ML-HSE06 on a learned potential's paths predicts that V_Ba migration in Ba2Zr7O16 [No. 148] (ion charge: 2, path: the easiest) has a migration energy barrier of 1.23 eV.